Surrogate-model predictions

formula & method & remark & work of separation per unit area [J/m2] \\
\hline
P-3m1 ZrTe2(0001) on Fd-3m HfMo2(111) & ML-estimated r2SCAN+rVV10 & - & 2 \\
LaPt2(111)/V3Si(111) interface & ML-estimated r2SCAN+rVV10 & - & 3.1 \\
Hf3AlN(001)/RbDyO2(10-14) interface & ML-estimated r2SCAN+rVV10 & this method failed a lab check: work of separation & 1.6 \\
Sb(0001)/K2PdCl6(111) interface & ML-estimated r2SCAN+rVV10 & this method failed a lab check: work of separation & 0.3 \\